ML estimates for materials that may not exist:

formula & space group & case & theory & remark & result \\
\hline
Nb4SiC2(130) surface & Cmcm, No. 63 & - & ML-RPBE & - & adsorption energy of H by RPBE -1.1 eV \\
intermetallic TiMnFe4 & P3m1, No. 156 & - & ML-r2SCAN & - & plasma frequency 3.4 eV \\
Si3P4(001) surface & I-42m, No. 121 & - & ML-r2SCAN+rVV10 & - & surface energy 0.9 J/m² \\
Sr6BiRh(BO3)6 & R-3 & neutral O vacancy, O-rich & ML-r2SCAN & - & defect formation energy 4.9 eV \\
a-(ZnO)0.643(Ta2O5)0.101(In2O3)0.089(ZrO2)0.167 & - & - & ML-r2SCAN+rVV10 & a learned potential made the glass & formation energy -2.3 eV/atom \\
ScSb on GaN(0001) & - & - & ML-r2SCAN & - & interface energy 0.2 J/m² \\
zirconium rhodium germanide (Zr2Rh5Ge) & P-3m1, No. 164 & - & ML-PBEsol & - & energy of formation -0.8 eV per atom \\
amorphous Si90Pd10 oxynitride with 12% N & - & - & ML-HSE06 & a learned potential made the glass & estimated gap with tail states 4.0 eV \\
CsCe3Fe7Br28 & R-3m & - & ML-r2SCAN+U & - & energy of formation -1.3 eV per atom \\
hexagonal MoTe2(0001) with a Ba2ZnN2(110) overlayer & - & - & ML-r2SCAN+rVV10 & this method failed a lab check & work of separation 0.5 J/m² \\
a-(Al2O3)0.62(SiO2)0.347(Ta2O5)0.033 & - & - & ML-r2SCAN & a learned potential made the glass & formation energy -3.1 eV/atom \\
MoO3(100) with a RbLaS2(10-14) overlayer & - & - & ML-r2SCAN+rVV10 & this method failed a lab check & work of separation 0.4 J/m² \\
Zr2TaAl & P-3m1 & - & ML-PBEsol & - & resistivity at 300 K 49 μΩ cm \\
Ca4V9C19 & Cmmm & - & ML-r2SCAN & - & bulk modulus 168 GPa \\
lithium niobium oxide (Li7Nb2O8) & P-1, No. 2 & native Li interstitial (Li_i) & ML-HSE06 & further charges may be stable & transition level above valence band (+1/0) 1.6 eV \\
LiSbO2(101) surface & Pbcn, No. 60 & - & ML-r2SCAN+rVV10 & - & surface energy 0.3 J/m² \\
Ta3Sb & Pm-3n & - & ML-PBEsol+SOC & - & resistivity at 300 K 73 μΩ cm \\
ZnO(10-10)/Ca2Si(011) heterojunction, lattice match 2 & - & - & ML-r2SCAN+rVV10 with HSE06 band edges & - & valence offset (film less substrate) -2.8 eV \\
MnFeTeO6(011) surface & Cmc2_1, No. 36 & - & ML-r2SCAN & - & ionization potential 6.5 eV \\
Rb3FeAsPO6 & P3m1, No. 156 & - & ML-HSE06 & - & energy of formation -1.9 eV per atom \\
a-Ti0.48Si0.43Al0.09O1.039N0.61 & - & - & ML-HSE06 & a learned potential made the glass & estimated gap with tail states 2.9 eV \\
NaLi2PS4 & I-42m, No. 121 & - & ML-r2SCAN & - & electronic permittivity by r2SCAN 4.0 \\
Rb2B2P2O9 & P-1 & - & ML-HSE06 & - & electronic permittivity 2.4 \\
La4CdSe7 & Cm & (110) surface, from the bulk band edges & ML-r2SCAN+rVV10 & - & ionization potential 5.4 eV \\
amorphous Al53Sr38Ti9 oxide & - & - & ML-r2SCAN & a learned potential made the glass & formation energy -3.2 eV/atom \\
W2SSe2 & P6_3/mmc, No. 194 & - & ML-PBEsol & - & estimated band gap 0.2 eV \\
intermetallic Y4Ti6Cu11Bi4(11-20) surface & P-6m2, No. 187 & - & ML-r2SCAN+rVV10 & - & work function 3.9 eV \\
Mg3Os6O11 & P-3m1 & Mg and Os on each other's sites, charge: 0 & ML-r2SCAN & - & energy to exchange two nearby atoms 1.8 eV \\
WO(MoO4)2 & P2_1/c, No. 14 & - & ML-r2SCAN+rVV10 & - & estimated band gap 2.0 eV \\
palladium phosphide (PdP2) & Pa-3, No. 205 & (211) surface & ML-r2SCAN & - & work function 5.1 eV \\
C4HN5(001) surface & P2_1/c, No. 14 & - & ML-r2SCAN+rVV10 & - & surface energy 0.2 J/m² \\
a-Fe29B41H30 (density 1.573 g/cm³) & - & - & ML-r2SCAN+rVV10 & a learned potential made the glass & formation energy 0.2 eV/atom \\